GeIrNF6 (C2/c) was studied in ML-r2SCAN+rVV10, where its average electron effective mass equals 12 m_0.
Rb2Al2Bi2O7 (C2/c) was studied in ML-r2SCAN meta-GGA, where its average electron effective mass equals 1.0 m_0.
HKSiS3 (C2/m) was studied in ML-r2SCAN+rVV10, where its average electron effective mass equals 0.7 m_0.
Within ML-r2SCAN+U, Cs4Mg6Ti7W3O28 (P2_1/c) is found to have an average electron effective mass of 9 m_0.
Within ML-r2SCAN meta-GGA, Cs3Na21I7BrO32 (P-1) is found to have an average electron effective mass of 1.3 m_0.
TlAsS2 (R-3m) was studied in ML-r2SCAN+rVV10, where its average electron effective mass equals 0.25 m_0.
Within ML-r2SCAN+U, NaTiF3 (I4/mcm) is found to have an average electron effective mass of 0.7 m_0.
Within ML-r2SCAN meta-GGA, Na2BaGe2O6 (P21) is found to have an average electron effective mass of 0.4 m_0.
Within ML-r2SCAN meta-GGA, BaLaTcN4 (P2_1/m) is found to have an average electron effective mass of 1.5 m_0.
Within ML-r2SCAN+rVV10, CsBaH4SeO6 (Cc) is found to have an average electron effective mass of 2.6 m_0.
Li2SrBeBr6 (R3) was studied in ML-r2SCAN+rVV10, where its average electron effective mass equals 0.4 m_0.
FrRb7Fe8Te8As6O42 (P-1) was studied in ML-r2SCAN+U, where its average electron effective mass equals 3 m_0.
Sr2SeI2 (R-3m) was studied in ML-r2SCAN+rVV10, where its average electron effective mass equals 0.6 m_0.
RbPbCl3 (rubidium lead trichloride) (Cmcm) was studied in ML-r2SCAN+rVV10, where its average electron effective mass equals 0.6 m_0.
Within ML-r2SCAN+rVV10, C14H8ICrHgNO3 (P21) is found to have an average electron effective mass of 8 m_0.
Ba2MnTe3 (P2_1) was studied in ML-r2SCAN+rVV10, where its average electron effective mass equals 0.7 m_0.